Rough figures, taken from calculations and perturbed at random

According to approximate HSE06, aluminum-site hafnium neighboring aluminum-site yttrium in α-Al₂O₃ in R3̄c, rhombohedral has an ε(0/+1) − Ev of 6.42 eV.

According to approximate HSE06, O on N's site next to Si on Al's site in wurtzite AlN in P63mc has an ε(0/+2) − Ev of 3.8 eV.